Surrogate-model predictions

The complex formed by a B-for-Hf substitution and a Ba-for-Hf substitution (B(Hf)–Ba(Hf)) in monoclinic HfO2 was studied in ML-estimated DFT-HSE06, where its binding energy (positive if they attract) (between neutral defects) equals 2.32 eV.

Within ML-predicted DFT-HSE06, the complex formed by an As-for-Si substitution and a Lu-for-C substitution (As(Si)–Lu(C)) in 4H-SiC is found to have a binding energy (positive if they attract) (As_Si(+1) + Lu_C(0) → As_Si–Lu_C(+1)) of 0.87 eV.

Within ML-estimated DFT-HSE06, Ba on Al's site next to Si on Al's site in alpha-Al2O3 in R-3c (remark: shallow levels aren't counted) is found to have a transition level above valence band (-2/-4) of 7.99 eV.